triclinic BaAu2TiSe3S [P1, no. 1] | ML-r²SCAN+rVV10 and r²SCAN | largest harvesting figure 1.72 GPa
Nb3TeI7 [P3m1] | ML-r²SCAN+rVV10 and r²SCAN | largest harvesting figure 0.23 GPa
trigonal LaSiSbO6 [P312, no. 149] | ML-DFT-r2SCAN | largest harvesting figure 3.04 GPa
tetragonal Ca2Cu5CoO8 [P-4m2, no. 115] | ML-r²SCAN+U and HSE06 | largest harvesting figure 0.36 GPa